NiZn on GaSb(110) / ML-r2SCAN / interface energy: 0.81 J/m²